Learned estimates of DFT results for possibly hypothetical materials (not simulated directly).

Calculations on P₂Te₄Zr₅ in C2/m with ML-r2SCAN+D4 yield a formation energy of -1.27 eV/atom.
Calculations on amorphous C62Si21H10N7 at 2.609 g/cm³ with ML-r2SCAN+rVV10 (remark: a learned potential made the glass) yield a formation energy of 0.26 eV/atom.